Output of a DFT surrogate for possibly hypothetical materials (not calculations):

Within ML-r2SCAN, Mg5Sb4O15 in P1, #1 is found to have a valence-band hole effective mass of 7 m₀.